Surrogate-model predictions

| formula | functional | remark | work of separation W_sep [J/m²] |
|---|---|---|---|
| Ti2AlN (0001) [P63/mmc] grown on nickel germanide (011) [Pnma] | ML-r2SCAN+rVV10 | - | 3.8 |
| P6422 TaSi2(0001) on Im-3m Nb(110) | ML-r2SCAN+rVV10 | - | 4.9 |
| HfMo2 (111) [Fd-3m] grown on boron nitride (111)A [F-43m] | ML-r2SCAN+rVV10 | this method failed a lab check: work of separation | 4.7 |
| silver (111)–barium tungstate (101) interface | ML-r2SCAN+rVV10 | this method failed a lab check: a work of adhesion's change between two substrates | 0.5 |
| dititanium nitride (111) [P42/mnm] grown on gold (111) [Fm-3m] | ML-r2SCAN+rVV10 | - | 3.5 |
| rhodium (110) [Fm-3m] grown on ErMg (100) [Pm-3m] | ML-r2SCAN+rVV10 | - | 4.9 |
| tantalum (100) [Im-3m] grown on KNdTe2 (0001) [R-3m] | ML-r2SCAN+rVV10 | this method failed a lab check: work of separation | 0.4 |
| Mo3Te4 (01-12) [R-3] grown on calcium cyanamide (01-12) [R-3m] | ML-r2SCAN+rVV10 | this method failed a lab check: work of separation | 0.4 |
| germanium (100) [Fd-3m] grown on RbNdS2 (10-11) [R-3m] | ML-r2SCAN+rVV10 | - | 0.7 |
| Pnma CoB(110) on C2/m Ni3Sn4(001) | ML-r2SCAN+rVV10 | - | 3.3 |
| MgSe2 (110) [Pa-3] grown on Ba2ZrO4 (110) [I4/mmm] | ML-r2SCAN+rVV10 | - | 1.1 |
| Cu3Al (100) [Pmmn] grown on VTc (110) [Pm-3m] | ML-r2SCAN+rVV10 | - | 4 |
| tantalum disilicide (10-10) [P6422] grown on titanium monosilicide (001) [Pnma] | ML-r2SCAN+rVV10 | - | 3.3 |
| YbIn (110) [Pm-3m] grown on Nb6C5 (110) [C2/m] | ML-r2SCAN+rVV10 | - | 2.5 |
| palladium (100) [Fm-3m] grown on Ca4Bi2O (001) [I4/mmm] | ML-r2SCAN+rVV10 | this method failed a lab check: work of separation | 2 |
| platinum tetrafluoride (110) [Fdd2] grown on AlInN2 (010) [Pmc21] [wurtzite (10-10)] | ML-r2SCAN+rVV10 | - | 1.7 |
| Pm-3m TmMg(100) on Cmcm Zr3AlN(001) | ML-r2SCAN+rVV10 | - | 2.5 |
| calcium fluoride (111) [Fm-3m] grown on NaHoS2 (0001) [R-3m] | ML-r2SCAN+rVV10 | - | 0.5 |
| AuSn (0001) [P63/mmc] grown on Sr3BiN (100) [Pm-3m] | ML-r2SCAN+rVV10 | this method failed a lab check: work of separation | 1.6 |
| niobium diboride (0001) [P6/mmm] grown on Cu3Au (111) [Pm-3m] | ML-r2SCAN+rVV10 | - | 4 |
| scandium trialuminide (110) [Pm-3m] grown on thallium iodide (111) [Cmcm] | ML-r2SCAN+rVV10 | this method failed a lab check: work of separation | 1 |
| P3121 IrGe4(10-11) on Fm-3m Pt(111) | ML-r2SCAN+rVV10 | - | 3.2 |
| platinum ditelluride (0001) [P-3m1] grown on ruthenium aluminide (111) [Pm-3m] | ML-r2SCAN+rVV10 | - | 3.1 |
| LiZn (110) [Fd-3m] grown on Sr3BiN (110) [Pm-3m] | ML-r2SCAN+rVV10 | this method failed a lab check: work of separation | 0.9 |